| Compound | Space group | System | Method | Remark | Result |
|---|---|---|---|---|---|
| RbCeCO7P | #201 | - | ML-hybrid DFT (HSE06) | - | predicted band gap 3.14 eV |
| trigonal CaMg2N2(10-11)/normal spinel MgIn2S4(100) heterostructure | - | - | ML-r2SCAN+rVV10 with HSE06 band edges | - | valence offset (film less substrate) 1.76 eV |
| Cr4GeC2As | #187 | - | ML-DFT (r2SCAN) | - | predicted band gap 0.00 eV |
| AuPt2Ca3 | #123 | neutral Va_Ca, under calcium-rich conditions | ML-DFT (r2SCAN) | - | formation energy 2.70 eV |
| C8H8MgN4Po2 | #15 | - | ML-r2SCAN+rVV10 | - | formation energy -0.07 eV per atom |
| Mo | Im-3m | dilute Se solute | ML-DFT (r2SCAN) | - | heat of solution from its element 1.50 eV |
| ZrP2O6F2 | #164 | - | ML-r2SCAN+rVV10 | - | mean electron effective mass 1.10 electron masses |
| orthorhombic Pd3S(111)/cubic BeSe(110) | - | - | ML-r2SCAN+rVV10 | this method failed a lab check | work of separation 0.98 J/m² |